{"formula": "Ni3 Sn1 Y2", "sg": "P-3m1, #164", "xc": "ML-r²SCAN", "plasma energy [eV]": 3.21}
{"formula": "Ba3 La2 Pb2 Sr2 Zn2", "sg": "C2/m, #12", "xc": "ML-r²SCAN", "plasma energy [eV]": 1.42}
{"formula": "C2 Mo1 S2", "sg": "C2/c, #15", "xc": "ML-r²SCAN", "plasma energy [eV]": 2.21}
{"formula": "La3In2", "sg": "P42/mnm", "xc": "ML-r²SCAN", "plasma energy [eV]": 1.67}